## C13H14BrNO4 (C2), (201) surface, from the bulk band edges
ML-HSE06 hybrid DFT results
ionization potential: 6.39 eV